Estimates, from a fitted model

# ML-estimated energy gap [electronvolts]; ML-estimated ion-clamped dielectric constant; ML-estimated Debye temperature [K]
Ba2AlSbO6, 3.8 3.90 520
Rb4Cu3NiCl12, 1.9 3.35 180
Ba2YAg5S0.6O5.4, 2.0 5.2 250
K1.98Cs0.02PtCl4, 2.1 2.68 170
WSe1.9S0.1, 1.6 12.3 230
PO2, 6.6 2.61 350
Ta2Te3O14, 3.4 4.41 450
Li2In2SnSe6, 2.1 6.0 200